Estimates, from a fitted model

Each compound, then its ML-estimated atomic volume Ω [Å³/atom]
CuH6C2NClO (#14) is 10.19
Ba7Cl2Nb2Nd4O17 is 18.42
C2O3 is 12.28
Rb4P23 is 25.5
YbSb2Cu is 22.4
TeF2 is 18.07
Cu2ZnB2O6 is 10.17
Mn4H12Ge4S3F8O7 is 12.88
FeN2O6 is 12.73
aluminum scandium fluoride AlScF4 (#62) is 13.68
cadmium titanium sulfide Cd2TiS4 is 21.8
intermetallic Dy0.4Gd0.6 is 32.3
PtNi3Tb4Ba4O15 (#186) is 14.08
rubidium sodium indium fluoride Rb2NaInF6 is 16.25
YbIr1.8Pd0.2Si2 is 15.96
neodymium indium iron oxide Nd2InFeO6 is 12.66
lithium tantalum selenide LiTaSe2 is 17.74
K2B3SbF8 is 15.94
Immm Ni4Ru3 is 12.23
KCuCrPSb2 is 23.5
terbium aluminum sulfide Tb3AlS6 is 22.4
GaKSi2O6 (#142) is 13.19
CsGaPdF6 is 16.04
NaBH3C2NF4 is 11.01
intermetallic V2GaAg2 is 15.46
FeH6In6O2N2Cl2 is 15.64
CeAg3H6C6N6O3 is 13.46
sodium gallium selenide Na3GaSe2 is 25.2
CuEr4Se3I6 is 32.8
Nb3Sb2Se5O18 is 14.57
Be2La2SiS7 is 20.6
MgYb2O4 is 12.53